According to ML-r2SCAN+U+rVV10, MoSn₃Ga₆Br₂Cl₂₆ [#13] has a predicted band gap of 1.71 eV.

According to ML-HSE06+SOC, the junction between InₓGa₁₋ₓSb (x = 0.1875) and AlₓGa₁₋ₓSb (x = 0.625), (001) orientation, at the in-plane lattice constant of InP (remark: this method failed a lab check) has a hole barrier from the first layer into the second of 0.35 eV.

According to ML-DFT-r2SCAN, CuGa₆Cr₂Ba₃O₁₆ [#2] has a bulk modulus of 104 GPa.

At the ML-r2SCAN with HSE06 band edges level, CuAl on AlGaN2(0001) (remark: this method failed a lab check) shows an electron barrier of 1.27 eV.